Values estimated by a neural network for real and hypothetical materials.

With ML-r2SCAN, we obtain for a (100)-oriented CsLiSnS$_3$ surface (P222$_1$) an ionization potential of 5.09 eV.
Calculations on a (110)-oriented AgCdIn$_2$Ta$_3$O$_{12}$ surface (C2/c) with ML-r2SCAN yield an ionization potential of 6.04 eV.
With ML-r2SCAN, we obtain for a (01$\bar{1}$3)-oriented ScIn$_2$N$_3$ surface (P$\bar{3}$m1) an ionization potential of 4.55 eV.
Calculations on a (01$\bar{1}$5)-oriented Sr$_3$Sb$_2$O$_8$ surface (R$\bar{3}$m) with ML-r2SCAN yield an ionization potential of 6.55 eV.
Calculations on the (001) surface of ZnBe5N4 (Pmmn) with ML-r2SCAN yield an ionization potential of 3.88 eV.
With ML-r2SCAN, we obtain for a (001)-oriented AgIn$_2$Br$_3$ surface (Pnma) an ionization potential of 5.38 eV.
Calculations on a (102)-oriented K$_2$HgRuO$_4$ surface (P4/mmm) with ML-r2SCAN yield an ionization potential of 3.56 eV.
With ML-r2SCAN+rVV10, we obtain for a (10$\bar{1}$4)-oriented potassium tantalate surface (R$\bar{3}$c) an ionization potential of 6.08 eV.